Machine-learning estimates, not calculations

Q: What does surrogate r2SCAN+rVV10 give for F-43m TiPtGe(110) on P42/mnm MnF2(100)?
A: The ideal work of separation is 1.3 J m-2.

Task: estimate the surrogate r2SCAN+rVV10 result for the cubic GaAs(100)/cubic GaP(110) interface.
Answer: ideal work of separation 1.49 J m-2

Task: estimate the surrogate r2SCAN+rVV10 result for a Ga(010)/Ti-terminated aluminium diboride-structured TiB₂(0001) stack (remark: this method has passed no lab check, and failed one on pairs that react).
Answer: ideal work of separation 4.01 J m-2

Task: estimate the surrogate r2SCAN+rVV10 result for the cubic TiIr₃(110)/tetragonal VNi₃(112) interface.
Answer: ideal work of separation 5 J m-2

Q: What does surrogate r2SCAN+rVV10 give for the hexagonal CuS(0001)/hexagonal Hf₃Al₃C₅(0001) interface?
A: The ideal work of separation is 2.69 J m-2.

Task: estimate the surrogate r2SCAN+rVV10 result for the tetragonal MoO₂(100)/orthorhombic SrSi₆N₈(100) interface (remark: this method failed a lab check: work of separation).
Answer: ideal work of separation 2.83 J m-2

Task: estimate the surrogate r2SCAN+rVV10 result for an Al₃Sc(111)/CuAl2-structured Mo₂B(101) stack (remark: this method has passed no lab check, and failed one on pairs that react).
Answer: ideal work of separation 3.6 J m-2

Q: What does surrogate r2SCAN+rVV10 give for the orthorhombic SrNbO₃(101)/cubic HoN(100) interface (remark: this method failed a lab check: work of separation)?
A: The ideal work of separation is 2.9 J m-2.

Task: estimate the surrogate r2SCAN+rVV10 result for the orthorhombic ZrGe₂(001)/orthorhombic FeAs₂(010) interface (remark: this method failed a lab check: work of separation).
Answer: ideal work of separation 1.63 J m-2

Task: estimate the surrogate r2SCAN+rVV10 result for I4/mmm In(110) on P4/nmm NdOCl(001) (remark: this method failed a lab check: work of separation).
Answer: ideal work of separation 0.24 J m-2

Q: What does surrogate r2SCAN+rVV10 give for the hexagonal Co(101̄0)/hexagonal WN(0001) interface?
A: The ideal work of separation is 5.85 J m-2.

Q: What does surrogate r2SCAN+rVV10 give for the cubic HfMo₂(111)/trigonal Ta₂N(0001) interface?
A: The ideal work of separation is 6.75 J m-2.

Q: What does surrogate r2SCAN+rVV10 give for the cubic LiGa(111)/hexagonal Ti(101̄0) interface?
A: The ideal work of separation is 2.26 J m-2.

Task: estimate the surrogate r2SCAN+rVV10 result for the cubic LaRh₂(110)/cubic La₂Zr₂O₇(110) interface (remark: this method failed a lab check: work of separation).
Answer: ideal work of separation 1.26 J m-2

Task: estimate the surrogate r2SCAN+rVV10 result for the hexagonal InGaO₃(101̄0)/orthorhombic RuSb₂(010) interface.
Answer: ideal work of separation 0.81 J m-2

Task: estimate the surrogate r2SCAN+rVV10 result for the tetragonal MnAl(001)/cubic LuS(100) interface.
Answer: ideal work of separation 1.96 J m-2

Task: estimate the surrogate r2SCAN+rVV10 result for an Au(001)/B-terminated aluminium diboride-structured YB₂(0001) stack (remark: this method has passed no lab check, and failed one on pairs that react).
Answer: ideal work of separation 3.32 J m-2

Task: estimate the surrogate r2SCAN+rVV10 result for the hexagonal Ti₃Al(0001)/trigonal CaI₂(0001) interface (remark: this method failed a lab check: work of separation).
Answer: ideal work of separation 0.29 J m-2

Q: What does surrogate r2SCAN+rVV10 give for the hexagonal Ti₃Al(101̄0)/hexagonal Hf(101̄1) interface?
A: The ideal work of separation is 4 J m-2.

Task: estimate the surrogate r2SCAN+rVV10 result for Cmce Ga(100) on Pm-3m TmIn3(100).
Answer: ideal work of separation 1.68 J m-2

Task: estimate the surrogate r2SCAN+rVV10 result for the tetragonal MnF₂(110)/cubic Ag₂O(110) interface.
Answer: ideal work of separation 0.7 J m-2

Q: What does surrogate r2SCAN+rVV10 give for the hexagonal Pd₂Si(0001)/hexagonal GaS(0001) interface (remark: this method failed a lab check: work of separation)?
A: The ideal work of separation is 0.92 J m-2.

Q: What does surrogate r2SCAN+rVV10 give for the tetragonal Mo₅Si₃(100)/tetragonal Sr₄As₂O(001) interface (remark: this method failed a lab check: work of separation)?
A: The ideal work of separation is 1.64 J m-2.

Task: estimate the surrogate r2SCAN+rVV10 result for the orthorhombic Cu₃Al(100)/tetragonal Cs₂HgO₂(101) interface (remark: this method failed a lab check: work of separation).
Answer: ideal work of separation 0.33 J m-2

Q: What does surrogate r2SCAN+rVV10 give for the tetragonal Hf₃Ge₂(110)/cubic Rb₂TeCl₆(110) interface (remark: this method failed a lab check: work of separation)?
A: The ideal work of separation is 1.75 J m-2.

Task: estimate the surrogate r2SCAN+rVV10 result for the orthorhombic Ba₃P₄(110)/tetragonal Cu₂ZnSiTe₄(001) interface.
Answer: ideal work of separation 0.71 J m-2

Q: What does surrogate r2SCAN+rVV10 give for P63/mmc Ru(10-11) on Pm-3n Mo3Si(100)?
A: The ideal work of separation is 5.47 J m-2.

Q: What does surrogate r2SCAN+rVV10 give for the hexagonal Dy(101̄1)/orthorhombic Cu₃Sn(021) interface?
A: The ideal work of separation is 2.58 J m-2.

Task: estimate the surrogate r2SCAN+rVV10 result for Fd-3m La2Zr2O7(110) on R-3m Bi2Se3(0001).
Answer: ideal work of separation 0.27 J m-2

Q: What does surrogate r2SCAN+rVV10 give for Fm-3m ScSb(100) on P4/mmm Ba2Nb5O9(001)?
A: The ideal work of separation is 1.14 J m-2.

Q: What does surrogate r2SCAN+rVV10 give for the tetragonal Ta₃B₂(100)/cubic Fe₃Si(111) interface?
A: The ideal work of separation is 5.44 J m-2.

Task: estimate the surrogate r2SCAN+rVV10 result for the orthorhombic Cu₃Al(001)/cubic InAs(111)A interface (remark: this method failed a lab check: work of separation).
Answer: ideal work of separation 1.36 J m-2